Machine-learning estimates, not calculations

At the ML-estimated HSE06 level, a F_i interstitial next to a Ni interstitial in monoclinic HfO2 (remark: shallow levels aren't counted) shows a (+1/0) level measured from the valence band maximum of 2.52 eV.
At the ML-estimated HSE06 level, a Cl atom occupying a C site paired with a V_C vacancy in 3C-SiC [F-43m] (remark: shallow levels aren't counted) shows a ε(+5/+4) above the valence band maximum of 0.19 eV.
According to ML-predicted HSE06, the Ge_Zr substitutional defect immediately neighbouring a single W atom replacing Zr in monoclinic ZrO2 (remark: shallow levels aren't counted) has a ε(+3/+2) − E_V of 0.16 eV.
According to ML-predicted HSE06, an extra Co atom between lattice sites immediately neighbouring P occupying one Si site in silicon (remark: shallow levels aren't counted) has a transition level above valence band (+2/+1) of 0.6 eV.